1. nickel(111) on top of strontium oxide (001): ML-r2SCAN+rVV10 with HSE06 band edges electron barrier 2.36 eV
2. hexagonal Hf<sub>4</sub>Al<sub>3</sub> (P6/mmm): ML-r2SCAN meta-GGA shear modulus 100 GPa
3. amorphous gallium-arsenic-antimony-selenium-sulfur (4 at.% Ga, 10 at.% As, 26 at.% Sb, 8 at.% Se and 52 at.% S): an ML model of a learned potential density 3.95 g/cm³
4. GaP<sub>0.125</sub>As<sub>0.875</sub>/AlP<sub>0.1875</sub>As<sub>0.8125</sub> interface grown on Al<sub>0.4375</sub>Ga<sub>0.5625</sub>As(001): ML-HSE06 + spin-orbit coupling (remark: this method failed a lab check) hole barrier from the first layer into the second 0.62 eV
5. monoclinic CsBa<sub>2</sub>PuO<sub>6</sub> (P2<sub>1</sub>/c): ML-r2SCAN+U hole mass 5.2 m_e
6. Ce2CoSi3 (P6/mmm): ML-r2SCAN meta-GGA shear modulus 70 GPa
7. monoclinic RhAsS (P2<sub>1</sub>/c): ML-r2SCAN+rVV10 shear modulus 99 GPa
8. AlSO2Cl3 (P-1), (001)-oriented surface, from the bulk band edges: ML-HSE06 hybrid DFT ionization potential 8.35 eV
9. monoclinic Ce<sub>2</sub>In<sub>7</sub>Ni<sub>2</sub>Pt<sub>24</sub> (C2/m): ML-r2SCAN meta-GGA formation energy -0.56 eV per atom
10. orthorhombic Zr<sub>5</sub>O<sub>2</sub>N<sub>4</sub>I<sub>4</sub>(001) slab (Pmm2): ML-r2SCAN meta-GGA ionization potential 5.83 eV
11. rhombohedral AuAlSeS (R3m): ML-r2SCAN meta-GGA shear modulus 23.7 GPa
12. silver(100) contact on NiSi<sub>3</sub>P<sub>4</sub>(100): ML-r2SCAN+rVV10 with HSE06 band edges (remark: this method failed a lab check) electron barrier 0.63 eV
13. triclinic Al<sub>4</sub>CuSb<sub>2</sub>PbO<sub>12</sub> (P-1), substitutional fluorine on the oxygen site: ML-r2SCAN+rVV10 with HSE06 band edges (remark: further charges may be stable) transition level above valence band (0/-1) 2.66 eV
14. Sr2HgTeO6 (P21), Sr migration by the vacancy mechanism, charge: 2, path: the easiest: ML-r2SCAN on a learned potential's paths migration barrier 1.86 eV
15. amorphous Zr<sub>27.6</sub>Hf<sub>4.4</sub>Mg<sub>2</sub>O<sub>66</sub>: ML-r2SCAN+rVV10 (remark: a learned potential made the glass) formation energy -3.65 eV/atom
16. Ge<sub>0.1875</sub>Si<sub>0.8125</sub>/Ge<sub>0.21875</sub>Si<sub>0.78125</sub> interface grown on Si<sub>0.25</sub>Ge<sub>0.75</sub>(001): ML-HSE06 + spin-orbit coupling (remark: this method failed a lab check) hole barrier from the first layer into the second -0.01 eV
17. amorphous In58Ga35Zn7 oxide: ML-r2SCAN meta-GGA (remark: a learned potential made the glass) static dielectric constant 14.5
18. CaTeO3 (R3m): ML-r2SCAN meta-GGA electronic permittivity by r2SCAN 3.35
19. MnRh4Ga6 (I-42m), (103) surface: ML-r2SCAN meta-GGA surface energy 1.44 J/m²
20. monoclinic Lu<sub>15</sub>AlO<sub>16</sub>S<sub>8</sub>(120) slab (Cm): ML-r2SCAN meta-GGA surface energy 0.87 J/m²
21. film of largely disordered CuNb on alumina: ML-r2SCAN meta-GGA (remark: a learned potential made the glass; this method failed a lab check) effective work function 3.96 eV
22. amorphous La56Pb22Al14W8 oxide: ML-r2SCAN+rVV10 (remark: a learned potential made the glass) formation energy -3.06 eV/atom
23. YCuO2 (P63/mmc), F on O's site: ML-r2SCAN with HSE06 band edges (remark: further charges may be stable) transition level above valence band (+1/0) 2.52 eV
24. orthorhombic Hf<sub>2</sub>Co<sub>8</sub>SnTe<sub>25</sub> (Amm2): ML-HSE06 hybrid DFT predicted band gap 0.00 eV